Estimated by a model fitted to DFT

formula; symmetry; system; method; result
wurtzite GaN; -; (H_i–Be_i) defect complex; surrogate HSE06 hybrid DFT; binding energy (positive if they attract) (Be_i(+2) + H_i(+1) → Be_i–H_i(+3)) -0.73 eV
4H-SiC; -; (Mn_i–As_Si) defect complex; surrogate HSE06 hybrid DFT; binding energy (positive if they attract) (Fermi level at the valence band's top) -1.22 eV
zinc-blende SiGe; F-43m; Au on Ge's site next to Ga on Si's site, an ordered alloy; ML-estimated HSE06 hybrid DFT; binding energy (positive if they attract) (between neutral defects) 0.77 eV
monoclinic HfO2; P21/c; interstitial Mn next to interstitial N; ML-HSE06 hybrid DFT; binding energy (positive if they attract) (Mn_i(+2) + N_i(-1) → Mn_i–N_i(+1)) 1.55 eV
CuAu-I ordered GaInAs2; P-4m2; (Si_Ga–F_As) defect complex, ordered mixed crystal; ML-estimated HSE06 hybrid DFT; binding energy (positive if they attract) (Fermi level at the conduction band's bottom) 0.76 eV
zircon-type HfSiO4; -; (Sn_Si–La_Hf) defect complex; ML-estimated HSE06 hybrid DFT; binding energy (positive if they attract) (Fermi level at the valence band's top) -0.19 eV
β-Ga2O3; -; (Mn_i–Li_i) defect complex; estimated HSE06 hybrid DFT; binding energy (positive if they attract) (Fermi level at mid-gap) -0.62 eV
monoclinic ZrO2; -; (O_i–Mn_i) defect complex; ML-predicted HSE06 hybrid DFT; binding energy (positive if they attract) (Mn_i(+3) + O_i(0) → Mn_i–O_i(+3)) 0.41 eV